Machine-learning estimates for materials that may not exist:

| Compound | Symmetry | Case | Theory | Remark | Result |
|---|---|---|---|---|---|
| amorphous Mg64Zr36 oxide | - | - | ML-r²SCAN+rVV10 | a learned potential made the glass | formation energy E_f -3.23 eV per atom |
| amorphous Ge27Sb20Si5Se48 | - | - | ML-r²SCAN+D3 | a learned potential made the glass | energy of formation -0.12 eV per atom |
| CsLaSe2 | #194 | - | ML-r²SCAN | - | estimated band-gap energy 2.50 eV |
| SrMg2O3 | P-3m1 | N on O's site | ML-HSE06 | further charges may be stable | ε(0/-) − Ev 2.21 eV |
| CuHfTl | P63/mmc | (10-12) surface | ML-PBEsol | - | workfunction 4.16 eV |
| SrCeN2 | #166 | - | ML-r²SCAN | - | clamped-ion dielectric permittivity ε(∞) 8.4 |
| amorphous Fe52P21Zr27 | - | - | ML-r²SCAN | a learned potential made the glass | formation energy E_f -0.40 eV per atom |
| PbSe(111) on top of HfS3(001) | - | - | ML-r²SCAN+rVV10 | this method failed a lab check | work of separation W_sep 0.23 J m⁻² |